{"compound": "C2/c LaNbO4(010) on I4/mcm Ta2Ni(110)", "method": "ML-r²SCAN+rVV10", "remark": "this method failed a lab check", "work of separation [J/m²]": 2.54}
{"compound": "trigonal GaPO4(10-10)/rhombohedral B6O(0001)", "method": "ML-r²SCAN+rVV10", "remark": "this method failed a lab check", "work of separation [J/m²]": 1.98}